Surrogate-model predictions (not first-principles results)

## copper titanium oxide (Cu6TiO8) [I422]
ML-DFT-r2SCAN results
hole mass: 3.19 m0

## Ta5B6 on top of β-Ga2O3(010)
ML-r²SCAN with HSE06 band edges results
remark: this method failed a lab check
barrier height ΦBn: 0.47 eV